* Cr1 In2 Te4 (P-3m1): ML-DFT (r2SCAN) room-temperature resistivity 114 uOhm cm
* Pa5Sn (P4mm): ML-DFT (r2SCAN) room-temperature resistivity 40 uOhm cm
* Ni3ZnInGa (P-6m2): ML-DFT (r2SCAN) room-temperature resistivity 9 uOhm cm
* La1 N1 Zr3 (Cmcm): ML-DFT (r2SCAN) room-temperature resistivity 80 uOhm cm
* Pt6 Sn1 Zn1 (P-1): ML-DFT (PBEsol) room-temperature resistivity 33 uOhm cm
* S1 Sn2 Ti6 (P4/mmm): ML-DFT (r2SCAN) room-temperature resistivity 89 uOhm cm
* Pd1 Zn2 (P4/mmm): ML-PBEsol with spin–orbit coupling room-temperature resistivity 8 uOhm cm
* B2 Co3 Te1 (P6/mmm): ML-DFT (r2SCAN) room-temperature resistivity 22 uOhm cm
* N1 Ru3 Te1 (P3m1): ML-DFT (r2SCAN) room-temperature resistivity 32 uOhm cm
* Ag8 Al6 Ba1 Ga1 Sr4 (P-4m2): ML-PBEsol with spin–orbit coupling room-temperature resistivity 38 uOhm cm
* Eu3 Ge5 (P-62m): ML-PBEsol with spin–orbit coupling room-temperature resistivity 94 uOhm cm
* Bi20 Sc6 Y9 Zr5 (I4mm): ML-DFT (PBEsol) room-temperature resistivity 49 uOhm cm
* Mn2Cd5In5 (C2/m): ML-DFT (r2SCAN) room-temperature resistivity 31 uOhm cm
* Ru4Al13 (C2/m): ML-DFT (r2SCAN) room-temperature resistivity 56 uOhm cm
* C1 V2 (Fd-3m): ML-DFT (r2SCAN) room-temperature resistivity 39 uOhm cm
* AgZnS (Pmn21): ML-DFT (PBEsol) room-temperature resistivity 34 uOhm cm